formula	space group	theory	ion-clamped dielectric constant
orthorhombic AgNiCl3	Cmcm	ML-r²SCAN+U and HSE06	3.85
triclinic RbAu(SeO4)2	P-1	ML-HSE	3.03
triclinic LaSiO2(O2)	P-1	ML-r²SCAN+U and HSE06	3.22
BaAgYTe3	P21/m	ML-r²SCAN and r²SCAN+rVV10	7.50